Surrogate-model predictions

When tetragonal Cu2S(102)/cubic BAs(111)A is calculated with ML-estimated r2SCAN+rVV10, the work of separation W_sep is 0.55 J/m^2. When P4/mmm NbIr(101) on P63/mmc CuAlO2(11-20) is calculated with ML-estimated r2SCAN+rVV10 (remark: this method failed a lab check: work of separation), the work of separation W_sep is 2.33 J/m^2. When Sr(001)/Ta2C(0001) is calculated with ML-estimated r2SCAN+rVV10 (remark: this method has passed no lab check, and failed one on pairs that react), the work of separation W_sep is 1.87 J/m^2. We ran ML-estimated r2SCAN+rVV10 on tetragonal PtS(101)/cubic MnS(100) and found that its work of separation W_sep is 1.13 J/m^2. When AlB2-type YbSi2(10-11)/cubic YMg(100) is calculated with ML-estimated r2SCAN+rVV10, the work of separation W_sep is 2.41 J/m^2. When Rh(111)/Ti2N(101) is calculated with ML-estimated r2SCAN+rVV10 (remark: this method has passed no lab check, and failed one on pairs that react), the work of separation W_sep is 4.39 J/m^2. When Pm-3m TmAu(100) on Pmc21 AlInN2(100) [wurtzite (11-20)] is calculated with ML-estimated r2SCAN+rVV10 (remark: this method failed a lab check: work of separation), the work of separation W_sep is 3.05 J/m^2. We ran ML-estimated r2SCAN+rVV10 on Pm-3m ThRh3(111) on Pm-3m Pd3Sn(111) and found that its work of separation W_sep is 3.61 J/m^2. When cubic Si(110)/rhombohedral MgTiO3(01-12) is calculated with ML-estimated r2SCAN+rVV10, the work of separation W_sep is 1.58 J/m^2. We ran ML-estimated r2SCAN+rVV10 on Pnma SrSnO3(010) on F-43m BeS(110) and found that its work of separation W_sep is 0.95 J/m^2. When trigonal BiPO4(10-10)/cubic BaSe(100) is calculated with ML-estimated r2SCAN+rVV10, the work of separation W_sep is 0.59 J/m^2. We ran ML-estimated r2SCAN+rVV10 on tetragonal Ti2N(110)/tetragonal SnO2(110) (remark: this method failed a lab check: work of separation) and found that its work of separation W_sep is 4.03 J/m^2. When hexagonal Ta2AlC(0001)/cubic CoSi2(110) is calculated with ML-estimated r2SCAN+rVV10, the work of separation W_sep is 5.05 J/m^2. When tetragonal MoO2(100)/hexagonal NbSi2(0001) is calculated with ML-estimated r2SCAN+rVV10, the work of separation W_sep is 2.22 J/m^2. We ran ML-estimated r2SCAN+rVV10 on tetragonal Y2Ge2O7(100)/cubic K2PtCl6(111) and found that its work of separation W_sep is 0.53 J/m^2. We ran ML-estimated r2SCAN+rVV10 on monoclinic MoO2(010)/tetragonal Sr3SiO5(110) (remark: this method failed a lab check: work of separation) and found that its work of separation W_sep is 1.53 J/m^2. We ran ML-estimated r2SCAN+rVV10 on orthorhombic PtSi(011)/β′-NbRu(110) and found that its work of separation W_sep is 4.09 J/m^2. We ran ML-estimated r2SCAN+rVV10 on bcc Ta(110)/cubic ZrC(100) and found that its work of separation W_sep is 3.6 J/m^2. When Pm-3m TbHg(111) on P4/mmm MnIr(101) is calculated with ML-estimated r2SCAN+rVV10, the work of separation W_sep is 3.35 J/m^2. We ran ML-estimated r2SCAN+rVV10 on cubic TiIr3(110)/tetragonal Ti2N(210) and found that its work of separation W_sep is 4.96 J/m^2. We ran ML-estimated r2SCAN+rVV10 on tetragonal NbTe4(100)/hexagonal PdTe(10-10) and found that its work of separation W_sep is 0.41 J/m^2. When monoclinic TaSe3(001)/cubic FeCo(110) is calculated with ML-estimated r2SCAN+rVV10, the work of separation W_sep is 1.98 J/m^2. We ran ML-estimated r2SCAN+rVV10 on Ir(111)/ZnWO4(010) (remark: this method failed a lab check: a work of adhesion's change between two substrates) and found that its work of separation W_sep is 1.03 J/m^2. We ran ML-estimated r2SCAN+rVV10 on Ni(111)/PtSi(111) (remark: this method has passed no lab check, and failed one on pairs that react) and found that its work of separation W_sep is 3.53 J/m^2.